Machine-learning estimates, not calculations

Compound	Symmetry	System	Functional	Remark	Result
Ge	-	interstitial P [-1], diamond-cubic	ML-predicted r2SCAN	-	activation energy for migration 0.69 eV
α-Al2O3	-	P_Al-V_Al pair	ML-estimated HSE06	shallow levels aren't counted	-3/-5 level, VBM-referenced 7.02 eV
3C-SiC	-	B_Si-Be_i complex	ML-predicted HSE06	-	defect-pair binding energy for B_Si(-1) + Be_i(+2) → B_Si–Be_i(+1) 2.68 eV
h-BN	P63/mmc	Hf_B-N_B complex	estimated HSE06	-	complex binding energy for total charge 0 1.93 eV
SiGe, ordered as zinc blende (the real alloy is random)	-	nearest-neighbor pair of an extra, interstitial chromium atom and phosphorus on the silicon site	surrogate HSE06	shallow levels aren't counted	transition level for +1/0 relative to the VBM 0.96 eV
monoclinic HfO2	-	La occupying one Hf site and a single In atom replacing Hf on neighbouring sites	estimated HSE06	-	binding energy at E_F = the conduction band's bottom -0.06 eV
bixbyite In2O3	Ia-3	F_O-Cr_i complex	ML-estimated HSE06	shallow levels aren't counted	position of the +2/+1 level above the VBM 2.08 eV
hexagonal GaN	-	Cl on the N site paired with a vacancy on the Ga site	ML-predicted HSE06	-	binding energy (attraction positive) for Cl_N(+2) + v_Ga(-1) → Cl_N–v_Ga(+1) 3.22 eV
Si	-	substitutional boron dopant next to vanadium in an interstitial position	ML-estimated hybrid DFT (HSE06)	shallow levels aren't counted	(+/0) defect level above the top of the valence band 0.83 eV
quartz (SiO2)	P3221	vacancy on the Si sublattice paired with Nb at a site normally held by Si at nearest-neighbour distance	ML-HSE06	shallow levels aren't counted	thermodynamic charge transition level (-1/-2) from the valence band 5.33 eV
w-AlN	-	In atom occupying an Al site next to substitutional Li on the Al sublattice	ML-HSE06	-	pair binding energy for a Fermi level at the valence band's top 0.05 eV
monoclinic ZrO2	P21/c	In_Zr-N_O complex	ML-estimated HSE06	-	binding energy of the pair in charge state +3 1.44 eV
HfZrO4	Pc	La in place of one Zr atom next to a F_i interstitial, an ordered alloy	ML-predicted HSE06	-	binding energy, neutral complex from neutral partners 1.51 eV
GaAs	F-43m	F migration by the vacancy mechanism, zinc-blende, on As's site, paired with a vacancy of As, charge -1	surrogate r2SCAN	-	migration enthalpy 2.55 eV
CuAu-I ordered InGaAs2	P-4m2	Cd_Ga substitutional defect paired with one Ba atom in place of a host In atom at nearest-neighbour distance, an ordered alloy	surrogate HSE06	-	pair binding energy at total charge 0 0.3 eV